Estimated by a model fitted to DFT

{"formula": "4H-silicon carbide", "case": "migration of the Cl_C–V_C pair, q=-1", "xc": "estimated r2SCAN meta-GGA", "migration barrier [eV]": 3.76}
{"formula": "polar orthorhombic hafnium oxide", "case": "W diffusing interstitially, q=0", "xc": "estimated HSE06 hybrid DFT", "migration barrier [eV]": 2.24}